Surrogate-model predictions

{"formula": "Tl (0001)/corundum-type In₂O₃ (01−12)", "xc": "ML-r2SCAN+rVV10", "remark": "this method failed a lab check: a work of adhesion's change between two substrates", "separation work [J/m²]": 0.92}
{"formula": "NbO (100)/CdAs₂O₆ (10-10) interface", "xc": "ML-r2SCAN+rVV10", "remark": "this method failed a lab check: work of separation", "ideal work of separation (W_sep) [J/m²]": 4.67}
{"formula": "Ge (111)/LiBr (110) interface", "xc": "ML-r2SCAN+rVV10", "ideal work of separation (W_sep) [J/m²]": 0.46}
{"formula": "P63/mmc Ru(0001) on Pmn21 Te2SO7(110)", "xc": "ML-r2SCAN+rVV10", "remark": "this method failed a lab check: work of separation", "ideal work of separation (W_sep) [J/m²]": 1.35}
{"formula": "PdGa (100)/PrPt₂ (100) interface", "xc": "ML-r2SCAN+rVV10", "ideal work of separation (W_sep) [J/m²]": 2.61}
{"formula": "RuAl (110)/TmAu (110) interface", "xc": "ML-r2SCAN+rVV10", "ideal work of separation (W_sep) [J/m²]": 3.4}
{"formula": "SnS₂ (0001)/SiO₂ (101) [P4₁2₁2] interface", "xc": "ML-r2SCAN+rVV10", "ideal work of separation (W_sep) [J/m²]": 0.9}
{"formula": "Y₅Ge₃ (0001)/KInTe₂ (100) interface", "xc": "ML-r2SCAN+rVV10", "remark": "this method failed a lab check: work of separation", "ideal work of separation (W_sep) [J/m²]": 1.43}
{"formula": "TiN (100)/RbMnF₃ (100) interface", "xc": "ML-r2SCAN+rVV10", "remark": "this method failed a lab check: work of separation", "ideal work of separation (W_sep) [J/m²]": 1.85}
{"formula": "VNi₃ (001)/RbI (100) interface", "xc": "ML-r2SCAN+rVV10", "remark": "this method failed a lab check: work of separation", "ideal work of separation (W_sep) [J/m²]": 0.62}
{"formula": "PtSn₂ (110)/LaLuO₃ (100) interface", "xc": "ML-r2SCAN+rVV10", "remark": "this method failed a lab check: work of separation", "ideal work of separation (W_sep) [J/m²]": 0.92}
{"formula": "TaSe₃ (10-2)/Ta₂Te₃ (20-1) interface", "xc": "ML-r2SCAN+rVV10", "ideal work of separation (W_sep) [J/m²]": 0.27}
{"formula": "CuS (0001)/Cr₃Si (111) interface", "xc": "ML-r2SCAN+rVV10", "ideal work of separation (W_sep) [J/m²]": 3.99}
{"formula": "Mo₂C (101)/BeS (111)A interface", "xc": "ML-r2SCAN+rVV10", "remark": "this method failed a lab check: work of separation", "ideal work of separation (W_sep) [J/m²]": 2.25}
{"formula": "Ag₃AsS₄ (110)/ZnSiO₃ (110) interface", "xc": "ML-r2SCAN+rVV10", "ideal work of separation (W_sep) [J/m²]": 0.37}
{"formula": "MgBe₂N₂ (0001)/Mg₂GeO₄ (111) interface", "xc": "ML-r2SCAN+rVV10", "ideal work of separation (W_sep) [J/m²]": 1.57}